formula & symmetry & functional & spin polarization ratio at the Fermi level [%] \\
\hline
Ce2Co15Ni2 & R-3m & ML-r2SCAN meta-GGA & -65 \\